Values estimated by a neural network for possibly hypothetical materials (not calculations).

ML-DFT (r2SCAN) predicts that Ag2In2PtS6 (space group No. 9) has an energy of formation of -0.5 eV/atom.
ML-DFT (r2SCAN) predicts that Gd3GaO6 (space group No. 2) has an energy of formation of -3.3 eV/atom.
ML-r2SCAN+rVV10 predicts that LiZn2Cd12NiAg14 (space group No. 99) has an energy of formation of 0.0 eV/atom.
ML-r2SCAN+rVV10 predicts that BaEuAsBr (space group No. 160) has an energy of formation of -1.9 eV/atom.
ML-DFT (r2SCAN) predicts that Mn11Fe2In25 (space group No. 2) has an energy of formation of 0.0 eV/atom.
ML-DFT (r2SCAN) predicts that MgPdAl2Si2 (space group P-4m2) has an energy of formation of -0.3 eV/atom.
ML-DFT (r2SCAN) predicts that BaCu8Zn4 (space group I4/mmm) has an energy of formation of 0.0 eV/atom.
ML-DFT (r2SCAN) predicts that Sc5V3H2O16 (space group No. 2) has an energy of formation of -3.0 eV/atom.
ML-r2SCAN0 gives Ca26MnO27 (space group Fm-3m) an energy of formation of -3.2 eV/atom.
ML-DFT (r2SCAN) gives Y3La3PdGa2 (space group No. 44) an energy of formation of -0.5 eV/atom.
ML-DFT (PBEsol) predicts that Ni2Mo2Pt3 (space group No. 12) has an energy of formation of -0.2 eV/atom.
ML-DFT (r2SCAN) gives Sr4Ga6O12Te (space group No. 217) an energy of formation of -2.4 eV/atom.
ML-r2SCAN+rVV10 predicts that AlRhSe3 (space group No. 11) has an energy of formation of -0.7 eV/atom.
ML-DFT (r2SCAN) predicts that Lu2Fe3B6 (space group Cmmm) has an energy of formation of -0.5 eV/atom.
ML-DFT (r2SCAN) gives Pd2InSi (space group No. 59) an energy of formation of -0.5 eV/atom.
ML-r2SCAN+rVV10 predicts that PaHfTc2 (space group No. 225) has an energy of formation of -0.3 eV/atom.
ML-DFT (r2SCAN) gives Mo5Nb6Rh (space group No. 65) an energy of formation of -0.2 eV/atom.
ML-r2SCAN+U gives Sr2Ni3TeO8 (space group No. 13) an energy of formation of -1.8 eV/atom.
ML-DFT (r2SCAN) gives Y3In2Al2 (space group No. 12) an energy of formation of -0.6 eV/atom.
ML-DFT (r2SCAN) gives TmMg2Sn (space group No. 123) an energy of formation of -0.4 eV/atom.
ML-r2SCAN+rVV10 gives LaIn2 (space group No. 14) an energy of formation of -0.7 eV/atom.
ML-DFT (r2SCAN) gives La2Sc3 (space group No. 139) an energy of formation of 0.1 eV/atom.
ML-DFT (r2SCAN) gives Cr3AgS (space group No. 221) an energy of formation of -0.1 eV/atom.
ML-r2SCAN+rVV10 predicts that C3H16N2Cl8P2 (space group No. 25) has an energy of formation of -0.6 eV/atom.
ML-DFT (r2SCAN) predicts that Ag2GaSnS4 (space group No. 121) has an energy of formation of -0.4 eV/atom.
ML-r2SCAN+rVV10 predicts that NdOSe (space group No. 38) has an energy of formation of -2.8 eV/atom.
ML-hybrid DFT (HSE06) predicts that cubic zirconium vanadate (space group No. 205) has an energy of formation of -2.8 eV/atom.
ML-DFT (r2SCAN) predicts that CaZr7Ta8C16 (space group No. 2) has an energy of formation of -0.8 eV/atom.
ML-r2SCAN+U predicts that NiSe3O9 (space group Cc) has an energy of formation of -0.7 eV/atom.
ML-DFT (r2SCAN) gives Ba2Ir2Si (space group No. 71) an energy of formation of -0.5 eV/atom.
ML-DFT (PBEsol) gives Nd2Y2TiMn2CuO12 (space group No. 2) an energy of formation of -2.8 eV/atom.
ML-DFT (r2SCAN) predicts that La9Sn3N2 (space group No. 164) has an energy of formation of -1.0 eV/atom.